A fitted model's guesses for materials that may not exist.

formula; method; remark; formation energy per atom (ΔEf) [eV per atom]
selenium-sulfur glass (84 at.% Se and 16 at.% S); ML-r2SCAN+D3; a learned potential made the glass; 0.08
Mg-Al-Si-Ta-O glass (cation ratio Mg:Al:Si:Ta = 33:25:25:17); ML-r2SCAN; a learned potential made the glass; -2.99
Sc-doped SiO2 glass (19 cation % Sc); ML-r2SCAN; a learned potential made the glass; -3.03
Si-Sc-Ta-O glass (cation ratio Si:Sc:Ta = 44:30:26); ML-r2SCAN; a learned potential made the glass; -3.12
amorphous Sr35Si34Th31 oxide; ML-r2SCAN; a learned potential made the glass; -3.26
arsenic-antimony-selenium glass (6 at.% As, 11 at.% Sb and 83 at.% Se); ML-r2SCAN+D3; a learned potential made the glass; 0.02
Ta-Si-O glass (cation ratio Ta:Si = 63:37); ML-r2SCAN; a learned potential made the glass; -2.92
gallium-selenium-sulfur glass (36 at.% Ga, 53 at.% Se and 11 at.% S); ML-r2SCAN+D3; a learned potential made the glass; -0.57